SrCu5Pt3 (Cmcm) by ML-r²SCAN -> shear modulus 45.7 GPa
Ti3V10O16 (#1) by ML-r2SCAN+U and HSE06 -> static permittivity 14.1